Estimates from a network trained on simulations for materials that may not exist (not first-principles results)

formula	symmetry	method	remark	result
orthorhombic B2TiO5	Cmc21, orthorhombic	ML-r2SCAN	-	hole mass 1.89 m_e
amorphous Si8Te67S25 (at.%)	-	an ML model of a learned potential	-	density 4.80 g/cm³
Hg0.1875Zn0.8125S0.8125Te0.1875/Al0.9375In0.0625As interface, (001) orientation, at the in-plane lattice constant of GaAs0.375Sb0.625	-	ML-HSE06 + spin-orbit coupling	this method failed a lab check	electron barrier from the first layer into the second 0.50 eV
rhombohedral SnNb2S4(11-20) slab	R-3m, rhombohedral	ML-r2SCAN	-	work function 4.82 eV